monolayer InSe on VS2 | ML-r²SCAN+rVV10 | unrelaxed work of separation 0.25 J/m²
MgBr2 in Pbcn, at 300 K | ML-DFT-r2SCAN | isotopically pure lattice thermal conductivity 2.32 W/(m K)